Predictions of a model fitted to DFT for known or invented materials:

[ML-r²SCAN] La2GaSe (space group Cmcm): states at Fermi level with spin-orbit coupling = 0.578 per eV per atom
[ML-r2SCAN+rVV10] Ag4Sn8Sb7P (space group P312): states at Fermi level with spin-orbit coupling = 0.263 per eV per atom
[ML-r²SCAN] Mg8N (space group I4/mmm): states at Fermi level with spin-orbit coupling = 0.308 per eV per atom
[ML-r2SCAN+rVV10] Ni2PtTe6 (space group P-31m): states at Fermi level with spin-orbit coupling = 0.434 per eV per atom
[ML-r2SCAN+rVV10] Sr3CaY3Se8 (space group R-3m): states at Fermi level with spin-orbit coupling = 0.206 per eV per atom
[ML-r²SCAN] ZrRhPtAl (space group Amm2): states at Fermi level with spin-orbit coupling = 0.363 per eV per atom
[ML-r²SCAN] Zr2MnPt2GaAl2 (space group P-4m2): states at Fermi level with spin-orbit coupling = 0.406 per eV per atom
[ML-r2SCAN+rVV10] MgWTe4 (space group C2/m): states at Fermi level with spin-orbit coupling = 0.250 per eV per atom